copper cadmium germanium sulfide (Pc)
functional: ML-DFT-r2SCAN
high-frequency dielectric constant: 8

SbAsSeS2 (P21)
functional: ML-DFT-r2SCAN
formation energy: -0.2 eV/atom

AcCo2F6 (P-31m)
functional: ML-DFT-HSE06
high-frequency dielectric constant: 2.3

amorphous As19Si16Te65
functional: ML-r2SCAN with HSE06's shift
remark: a learned potential made the glass; this method failed a lab check
predicted Tauc band gap: 0.9 eV

LaAg3Pd2(30-31) surface (P6/mmm)
functional: ML-DFT-r2SCAN
work function φ: 3.7 eV

K2Hf2S5 (C2/m)
functional: ML-DFT-HSE06
predicted band-gap energy: 2.6 eV

Ca3Zr2Zn6Ge3Ru3O25 (P-1)
functional: ML-DFT-r2SCAN
remark: without LO-TO splitting
maximum zone-center phonon frequency (no LO-TO splitting): 798 cm-1

LaHf2In3O10 (P-1)
functional: ML-DFT-r2SCAN
formation energy: -2.8 eV/atom